amorphous Si39B25Ca25Ir11 oxide | ML-r2SCAN with HSE06's shift (remark: a learned potential made the glass; this method failed a lab check) | predicted Tauc gap: 4.91 eV
amorphous Sn63Si29In8 oxide | ML-r2SCAN with HSE06's shift (remark: a learned potential made the glass; this method failed a lab check) | predicted Tauc gap: 2.89 eV